Crystal  Space group  System  Method  Remark  Result
As4 Cd1 In4 S1  R3m  fluorine on the sulfur site  ML-HSE06  further charges may be stable  (+1/0) level relative to the valence band maximum 0.47 eV
(10-110)-oriented B6 Ca1 Ni2 O12 surface  R-3c  from the bulk band edges  ML-r2SCAN  -  E_vac − E_VBM 7.03 eV
Ni3Ir in contact with SiO2  -  -  ML-r2SCAN  a learned potential made the glass; this method failed a lab check  eWF 4.35 eV
In1 Sc2 Ti1  Fm-3m  -  ML-r2SCAN  -  electron-phonon resistivity at 300 K 75 μΩ cm
Ir3 Ru1 Sb3  P2_1  -  ML-r2SCAN+rVV10  -  E_f -0.12 eV/atom
junction between LaAlxSc1−xO3 (x = 0.75) and AgTaO3 grown on SrTiO3(001)  -  -  an ML model of a dielectric-dependent hybrid with spin–orbit coupling  this method failed a lab check  valence band step from AgTaO3 to LaAl0.75Sc0.25O3 -0.68 eV
F-43m NbRuSb(110) on P63mc CdS(10-10)  -  -  ML-r2SCAN+rVV10 with HSE06 band edges  -  valence band step from CdS to NbRuSb 1.59 eV
amorphous SiO2–HfO2 dielectric stack incorporating a layer of Ba–U–O with cation fractions of 75% Ba and 25% U  -  -  ML-r2SCAN  a learned potential made the glass; this method failed a lab check; the HfO2 is largely crystalline  change in threshold voltage -0.906 V
Hf3Ge2 deposited on diamond (110)  -  -  ML-r2SCAN with HSE06 band edges  this method failed a lab check  Ec − EF at the interface 4.31 eV
a-Te–S (79 at.% Te and 21 at.% S)  -  -  ML-r2SCAN+D3  a learned potential made the glass  energy of formation 0.10 eV/atom
(101)-oriented Cl1 F2 Pd1 surface  P1  -  ML-r2SCAN  -  surface energy per unit area 0.22 J/m²
Y2NbFeSi2  P-4m2  -  ML-r2SCAN  -  unscreened plasma frequency 2.26 eV